| crystal | symmetry | system | method | remark | result |
|---|---|---|---|---|---|
| Rb2UBr4Cl2 | C2/m | - | ML-r²SCAN+U | - | electron effective mass 15.8 mₑ |
| Cr3Mo | P4/mmm | (211) surface | ML-DFT (r2SCAN) | - | E_vac − EF 3.98 eV |
| Zn(0001)/ML PtTe2 contact | - | - | ML-r²SCAN+rVV10 with HSE06 band edges | this method failed a lab check | n-type Schottky barrier height 0.60 eV |
| Sr7LaCu4Nb4O24 | P1, no. 1 | - | ML-DFT (r2SCAN) | - | shear modulus 76 GPa |
| Y3Ni11B4 | P6/mmm | - | ML-DFT (r2SCAN) | - | plasma frequency ωp 2.89 eV |
| potassium sodium iron phosphide K2NaFeP2 | Ibam, no. 72 | (011) facet, from the bulk band edges | ML-r²SCAN+rVV10 | - | valence band maximum below the vacuum level 3.06 eV |
| cubic TiN(100) covered by rhombohedral Y6WO12(10-11), lattice match 2 | - | - | ML-r²SCAN+rVV10 | this method failed a lab check | work per unit area to separate the interface into two free surfaces 1.45 J/m² |
| a-SiO2-HfO2-BaO (26 mol% HfO2 and 14 mol% BaO, balance SiO2) | - | - | ML-DFT (r2SCAN) | a learned potential made the glass | static dielectric constant 8.1 |
| KSn2Cl5 | I4/mcm | K and Sn on each other's sites, charge: 0 | ML-r²SCAN+rVV10 | - | close anti-site pair energy 0.26 eV |
| Tm-Ni-Co compound Tm3Ni6Co2 | P63mc, no. 186 | - | ML-DFT (r2SCAN) | - | resistivity ρ at 300 K 65 μΩ·cm |
| a-B0.26C0.43H0.31 (2.325 g/cm3) | - | - | ML-DFT (r2SCAN) | a learned potential made the glass | static dielectric constant 10.0 |
| zirconium tin oxide Zr3SnO8 | Ia-3, no. 206 | - | ML-hybrid DFT (HSE06) | - | optical dielectric constant 4.53 |